# Estimates from a network trained on simulations for materials that may not exist

hafnium tantalum platinum oxide Hf2Ta5Pt5O12 in No. 123 by ML-r²SCAN+U => estimated E_gap 0.00 eV
junction between β-Al0.5In0.25Ga1.25O3 and β-Al1.25In0.25Ga0.5O3, coherently strained to (010)-oriented β-Al0.5Sc0.25Ga1.25O3 by an ML model of a dielectric-dependent hybrid + SOC (remark: this method failed a lab check) => conduction band discontinuity ΔEc (positive if higher in β-Al1.25In0.25Ga0.5O3) 0.54 eV
glassy Hf-La-O-N (cation ratio Hf:La = 68:32, N/(N+O) = 0.5) by ML-r²SCAN+rVV10 (remark: a learned potential made the glass) => density (d) 8.57 g/cm³
amorphous SiO2/HfO2 with a mixed-oxide dipole layer (50% La, 50% W) by ML-r2SCAN (remark: a learned potential made the glass; this method failed a lab check; the HfO2 is largely crystalline) => ΔVth -0.418 V
praseodymium bismuth oxide PrBi3O6 in No. 15 by ML-HSE06 (remark: 4f levels left out) => estimated E_gap 3.43 eV
ErAl3(BO3)4 in R32 by ML-r2SCAN => total (electronic + ionic) dielectric constant 10.2
zirconium aluminum oxide Zr3Al2O in No. 213 by ML-r2SCAN => estimated E_gap 0.00 eV
Na2ZrF6 in P321 by ML-r2SCAN => estimated E_gap 7.38 eV
glassy Si–As–Sb–S (12 at.% Si, 8 at.% As, 32 at.% Sb and 48 at.% S) by ML-r²SCAN+D3 (remark: a learned potential made the glass) => estimated energy gap excluding band tails 1.67 eV
strontium tantalum aluminum germanide Sr4Ta6Al3Ge3 in No. 99 by ML-r2SCAN => shear modulus G 36.3 GPa
As2O8PbRa2 in No. 166, (0001) face by ML-r2SCAN => IP 4.82 eV
BaZnO3 in Pnma by ML-r2SCAN => estimated E_gap 1.28 eV
Ca-Ga-Co-Ru compound CaGa9CoRu in No. 81 by ML-r2SCAN => shear modulus G 40.5 GPa
AsBa3CrO7 in No. 107 by ML-r²SCAN+U => hole effective mass mp* 3.13 mₑ
Tl3YSb2Te6 in C2/m by ML-r²SCAN+rVV10 => ΔEf -0.57 eV atom⁻¹
LiAg2Sn in P63/mmc by ML-r2SCAN => Drude plasma frequency 5.82 eV
amorphous Ge47N22C18H13 at 2.798 g/cm³ by ML-r2SCAN (remark: a learned potential made the glass) => dielectric constant κ (static) 14.0
Ag(001) on VC(110) (rock salt structure) by ML-r²SCAN+rVV10 (remark: this method failed a lab check) => interfacial cleavage energy 2.39 J m-2
TaV2Ga2 in C2/m, (111) surface by ML-r2SCAN => surface energy 2.11 J m-2
Pd(111) on a Zr-terminated CaZrO3(010) substrate by ML-r²SCAN+rVV10 with HSE06 band edges => barrier height ΦBn 2.94 eV
orthorhombic Ru2Si(010)/monoclinic ZnAs2(100) interface by ML-r²SCAN+rVV10 (remark: this method failed a lab check) => work of separation (WoS) 2.01 J m-2
Ni-Ag-Al compound NiAgAl2 in No. 225, (100) face by ML-r2SCAN => WF 4.37 eV
Ca2INbO6 in No. 12 by ML-r2SCAN => estimated E_gap 1.59 eV
PbRb4I6 in Cccm by ML-HSE06 => ε∞ 3.40